These calculated values have been blurred a little, so none is exact

According to approximate DFT-HSE06, the Al vacancy paired with a C substitutional on N (V_{Al}–C_{N}) in AlN (remark: C_N–v_Al can rearrange into a lower defect; v_Al can rearrange into a lower defect) has a pair binding energy ((C_{N}-V_{Al})′′′ formed from C_{N}′ + V_{Al}′′, positive if bound) of -0.35 eV.
At the approximate DFT-HSE06 level, a N substitutional on O paired with a F substitutional on O (N_{O}–F_{O}) in rhombohedral perovskite AlLaO3 shows a pair binding energy ((F_{O}-N_{O})^••••• formed from F_{O}^• + N_{O}^••••, positive if bound) of -0.02 eV.
At the approximate DFT-HSE06 level, a zirconium–oxygen divacancy (V_{Zr}–V_{O}) in ordered Hf0.5Zr0.5O2 (Pc, No. 7) (ordered alloy) (remark: v_Zr can rearrange into a lower defect) shows a pair binding energy ((V_{O}-V_{Zr})′′′′ formed from V_{O}^× + V_{Zr}′′′′, positive if bound) of 0.56 eV.
According to approximate DFT-HSE06, a S substitutional on O paired with a N substitutional on O (S_{O}–N_{O}) in ZnO (remark: N_O–S_O can rearrange into a lower defect) has a pair binding energy ((N_{O}-S_{O})^•• formed from N_{O}^•• + S_{O}^×, positive if bound) of 1.41 eV.
At the approximate DFT-HSE06 level, H at an interstitial site paired with Sb on a lattice site (H_{i}–Sb_{Si}) in Si shows a pair binding energy (neutral pair from neutral constituents, positive if bound) of 1.38 eV.
According to approximate DFT-HSE06, Nb on Hf's site next to Sr on Hf's site in monoclinic HfO2 (P21/c) (remark: the host may rearrange around Nb_Hf–Sr_Hf(+2); a lower state of Nb_Hf–Sr_Hf(+2) may be missing; the host may rearrange around Sr_Hf(+1)) has a pair binding energy ((Nb_{Hf}-Sr_{Hf})^•• formed from Nb_{Hf}^• + Sr_{Hf}^•, positive if bound) of -0.5 eV.
According to approximate DFT-HSE06, a Si substitutional on Sc paired with a Mg substitutional on Sc (Si_{Sc}–Mg_{Sc}) in cubic Sc2O3 has a pair binding energy (neutral pair from neutral constituents, positive if bound) of 4.94 eV.
According to approximate DFT-HSE06, F at an interstitial site paired with a P substitutional on N (F_{i}–P_{N}) in GaN (remark: F_i can rearrange into a lower defect) has a pair binding energy (E_F = E_v + E_g/2, positive if bound) of -0.19 eV.
At the approximate DFT-HSE06 level, Si on Ge's site next to a vacancy of O in rutile GeO2 (P42/mnm) shows a pair binding energy (p-type limit, E_F = E_v, positive if bound) of -0.07 eV.
According to approximate DFT-HSE06, the Ga vacancy paired with a F substitutional on O (V_{Ga}–F_{O}) in monoclinic Ga2O3 (remark: v_Ga can rearrange into a lower defect) has a pair binding energy ((F_{O}-V_{Ga})^• formed from F_{O}^• + V_{Ga}^×, positive if bound) of 0.68 eV.
According to approximate DFT-HSE06, the P vacancy paired with a Cd substitutional on Ga (V_{P}–Cd_{Ga}) in GaP (remark: v_P can rearrange into a lower defect) has a pair binding energy ((Cd_{Ga}-V_{P})′ formed from Cd_{Ga}′ + V_{P}^×, positive if bound) of 0.92 eV.
At the approximate DFT-HSE06 level, a Ta substitutional on W paired with a P substitutional on Se (Ta_{W}–P_{Se}) in 2H-WSe2 (P6_3/mmc, No. 194) shows a pair binding energy (neutral pair from neutral constituents, positive if bound) of 0.55 eV.